ML-DFT (r2SCAN) gives a neutral B vacancy in K2Na3B3 [Pmmm] (B-rich) a formation energy of 1.31 eV.
ML-hybrid DFT (HSE06) predicts that NaLaTa$_2$O$_7$ [P-62m, hexagonal] has an estimated band gap of 4.13 eV.
ML-r2SCAN+U gives RbFeAsO$_4$·6H$_2$O [Imm2, orthorhombic] an estimated band gap of 2.63 eV.
ML-r2SCAN+rVV10 predicts that a neutral La vacancy in K4LaY3Te8 [R-3m] (La-rich) has a formation energy of 7.59 eV.
ML-r2SCAN+rVV10 gives a-Si-O-Cu (24 at.% O and 6 at.% Cu, balance Si, 2.381 g/cc) (remark: a learned potential made the glass) a formation energy per atom of -0.65 eV per atom.
ML-DFT (r2SCAN) predicts that KTa$_2$O$_6$ [P-1, triclinic] has a heat of formation of -2.78 eV per atom.
ML-hybrid DFT (HSE06) gives Sr$_2$OS [P4/nmm, tetragonal] a high-frequency dielectric constant of 3.89.
ML-r2SCAN+rVV10 gives amorphous Hf96Sr4 oxide (remark: a learned potential made the glass) a Young's modulus (Y) of 146 GPa.
ML-r2SCAN+rVV10 gives Pnma GeSe(001) on P-4m2 InGaSb2(100) [zincblende (110)], fit 2 (remark: this method failed a lab check) a work of separation of 0.36 J m-2.
ML-r2SCAN+U gives a (10-2)-oriented surface of Hg$_2$WO$_4$ [C2/c, monoclinic] a specific surface energy of 0.33 J m-2.
ML-hybrid DFT (HSE06) gives a (001)-oriented surface of BiNb$_3$O$_9$ [P2$_1$, monoclinic] (from the bulk band edges) an IP of 7.98 eV.
ML-hybrid DFT (HSE06) gives Eu$_3$Ga$_2$BO$_9$ [C2/m, monoclinic] an estimated band gap of 2.46 eV.
ML-HSE06 with spin–orbit coupling predicts that the junction between In$_{0.125}$Ga$_{0.875}$As$_{0.625}$Sb$_{0.375}$ and HgCdSe (43.75% Hg), coherently strained to (110)-oriented InAs$_{0.4375}$P$_{0.5625}$ (remark: this method failed a lab check) has a VBM of the first layer relative to the second layer of 0.71 eV.
ML-DFT (r2SCAN) predicts that a single iridium impurity atom in Zr [P6/mmm, hexagonal] has an enthalpy of solution from the pure element of -0.76 eV.
ML-GW (G₀W₀@r2SCAN) predicts that Rb$_4$Ca$_3$ZnS$_4$O$_2$ [C2/m, monoclinic] has an estimated band gap of 4.50 eV.
ML-r2SCAN+rVV10 predicts that a-Si-B-Mg-O (20 at.% B, 10 at.% Mg and 3 at.% O, balance Si, 1.943 g/cc) (remark: a learned potential made the glass) has a Young's modulus (Y) of 89 GPa.
ML-DFT (r2SCAN) gives ZnHfN$_2$ [I-42d, tetragonal] an electron effective mass m* of 0.51 m_0.
ML-r2SCAN+rVV10 with HSE06 band edges predicts that a Fe$_3$Al$_2$Si$_4$(001) (Cmcm)/Ba$_2$ZnO$_3$(001) (C2/c) Schottky contact, fit 2 (remark: this method failed a lab check) has an n-type Schottky barrier of 0.93 eV.
ML-DFT (r2SCAN) predicts that Fe-Co-P-W metallic glass (13 at.% Co, 12 at.% P and 4 at.% W, balance Fe) (remark: a learned potential made the glass) has a density ρ of 8.13 g/cm3.
ML-r2SCAN+rVV10 predicts that CuGe$_8$ [I4/mmm, tetragonal] has a heat of formation of 0.17 eV per atom.
ML-r2SCAN+rVV10 predicts that CaBiGaCl$_6$ [P-31c, trigonal] has an estimated band gap of 3.08 eV.
ML-r2SCAN+rVV10 with HSE06 band edges gives GeTe(100) (Fm-3m)/Y$_2$SiO$_5$(20-1) (C2/c) a VBM of the film relative to the substrate of 4.11 eV.
ML-r2SCAN+rVV10 predicts that PdCoO$_2$(01−11) covered by In(101) (remark: this method failed a lab check) has a work of separation of 1.95 J m-2.
ML-DFT (r2SCAN) gives LaCu$_2$ on CdS(0001) a specific interface energy γ$_i$ of -2.22 J m-2.